Estimates, from a fitted model

Columns: ML-estimated band gap E_g [electronvolts]; ML-estimated bulk modulus B [GPa]; ML-estimated shear modulus G [GPa]; ML-estimated linear thermal expansion coefficient [ppm/°C]; ML-estimated highest phonon frequency [cm^-1]
GePtSe4 is 1.12 38.7 23.1 13.1 270
Ta2Cu2Ge3I2N8 is 1.97 76 40.4 7.8 892
Ba3SiSb2Se8 is 1.40 31.0 15.7 16.6 433
Na2NiC2 is 1.47 41.8 21.5 23.7 1745
Hf0.4Ti0.6O2 (P2_1/c) is 3.49 181 95 6.4 826
Ti2Cr3Ga8Ag3O22 is 2.43 163 66 7.2 794
Cr1.632Ir0.408Se3 is 0.64 76 38.8 10.2 290
KSe2Tb is 3.02 39.2 24.4 16.3 184